Estimated by a model fitted to DFT

crystal & method & remark & result \\
\hline
Fm-3m HfB12(111) on Pm-3m TmAu(111) & surrogate r2SCAN+rVV10 & - & interface separation energy 3.83 J/m^2 \\
c-BN(100)/cubic NaF(100) junction & surrogate r2SCAN+rVV10 & - & interface separation energy 0.7 J/m^2 \\
Fm-3m NbC(100) on I4/mcm Co2B(101) & surrogate r2SCAN+rVV10 & - & interface separation energy 3.68 J/m^2 \\
hexagonal TaB2(0001)/monoclinic SrAl4O7(100) junction & surrogate r2SCAN+rVV10 & this method failed a lab check: work of separation & interface separation energy 1.02 J/m^2 \\
P63/mmc Nd(0001) on P21/c MoO2(10-1) & surrogate r2SCAN+rVV10 & - & interface separation energy 3.14 J/m^2 \\
Sc(0001)/Zr-terminated 211 MAX-structured Zr2SnC(0001) & surrogate r2SCAN+rVV10 & this method has passed no lab check, and failed one on pairs that react & work of interfacial separation per unit area 3.03 J/m^2 \\
rhombohedral Bi4Se3(0001)/orthorhombic Fe3Al2Si4(021) junction & surrogate r2SCAN+rVV10 & - & interface separation energy 1.1 J/m^2 \\
orthorhombic Ni3B(001)/orthorhombic ZnGeN2(100) junction & surrogate r2SCAN+rVV10 & this method failed a lab check: work of separation & interface separation energy 3.17 J/m^2 \\
α-CdP2(110)/hexagonal K3P(10-10) junction & surrogate r2SCAN+rVV10 & - & interface separation energy 0.9 J/m^2 \\
vacancy-ordered double perovskite Cs2ZrCl6(111)/trigonal CaO2H2(0001) junction & surrogate r2SCAN+rVV10 & - & interface separation energy 0.3 J/m^2 \\
rhombohedral Y2C(0001)/orthorhombic Pd3B(010) junction & surrogate r2SCAN+rVV10 & - & interface separation energy 3.03 J/m^2 \\
hexagonal Sc5Si3(10-10)/cubic FeCo(110) junction & surrogate r2SCAN+rVV10 & - & interface separation energy 4.18 J/m^2 \\
TaN(11-20) (P-6m2)/WC-type MoP(10-10) junction & surrogate r2SCAN+rVV10 & - & interface separation energy 2.9 J/m^2 \\
cubic LaSn3(110)/orthorhombic PbZrO3(100) junction & surrogate r2SCAN+rVV10 & this method failed a lab check: work of separation & interface separation energy 0.81 J/m^2 \\
bcc Cr(110)/tetragonal LaOBr(001) junction & surrogate r2SCAN+rVV10 & this method failed a lab check: work of separation & interface separation energy 0.59 J/m^2 \\
orthorhombic V3B4(112)/TiO2(101) (I41/amd) junction & surrogate r2SCAN+rVV10 & this method failed a lab check: work of separation & interface separation energy 1.33 J/m^2 \\